Estimates from a network trained on simulations for known or invented materials (not simulated directly)

formula & space group & system & functional & remark & result \\
\hline
hexagonal Fr₂O₉Si₄ & P6₃/m & - & ML-r²SCAN & - & predicted band gap 5.22 eV \\
amorphous Zr₀.₄₅Y₀.₂₂Hf₀.₂₁Si₀.₁₂O₁.₈₉ & - & - & ML-r2SCAN+rVV10 & a learned potential made the glass & density 5.95 g/cm³ \\
tetragonal MgRh₃Ti₂ & P4/mmm & - & ML-r²SCAN & - & plasma frequency 3.59 eV \\
Hf₅Si₃ contact to β-Ga₂O₃ (2̄01) & - & - & ML-r2SCAN with HSE06 band edges & this method failed a lab check & electron barrier -0.24 eV \\
Bi2O3 & P3121 & (01-12) surface & ML-r2SCAN+rVV10 & - & surface energy 0.43 J/m2 \\
orthorhombic B₂LaRu & Cmcm & (311) slab & an ML model of the study of adsorption in HSE06+D4 (starting from r2SCAN's structures) & - & adsorption energy of OH by HSE06+D4 -2.09 eV \\
P4₂/mnm SnO₂ (100)/Pnma SrCaSi (100) heterojunction & - & - & ML-r2SCAN+rVV10 with HSE06 band edges & - & valence offset (film less substrate) -3.31 eV \\
tetragonal LaS₄Ta & I4₁/amd & Hf_Ta & an ML model of the study of a defect (r2SCAN, against HSE06's band edges, with one trapped carrier's self-interaction removed) & further charges may be stable & defect's formation energy in mid-gap, under the growth that favours it 0.78 eV \\
SiGe (Ge fraction 0.75)/SiGe (Ge fraction 0.40625) heterostructure on a (001) Si₀.₃₇₅Ge₀.₆₂₅ substrate & - & - & ML-HSE06 + spin-orbit coupling & this method failed a lab check & hole barrier from the first layer into the second 0.26 eV \\
amorphous Te₀.₆₁Se₀.₃₃Sb₀.₀₆ & - & - & ML-r2SCAN+rVV10 & a learned potential made the glass & Young's modulus 18.3 GPa \\
monoclinic C₁₁EuHf₇Y & Cm & - & ML-r²SCAN & - & predicted band gap 0.00 eV \\
amorphous Te₀.₄₉Ge₀.₁₈Sb₀.₁₇N₀.₁₆ & - & - & ML-r2SCAN+rVV10 & a learned potential made the glass & density 5.42 g/cm³ \\
tetragonal AlMnSn₁₄ & P4/mmm & - & ML-r²SCAN & - & energy of formation 0.15 eV/atom \\
orthorhombic Pd₄Zr₅ & Pnma & (101) slab & ML-GGA-PBEsol & - & surface energy 1.80 J/m2 \\
monoclinic Au₂Ru₃VZr₁₅ & P2/m & - & ML-r²SCAN & - & shear modulus 46.8 GPa \\
rhombohedral Rh₂S₆SiZn & R3̄m & - & ML-r2SCAN+rVV10 & - & mean electron mass 0.62 m_e \\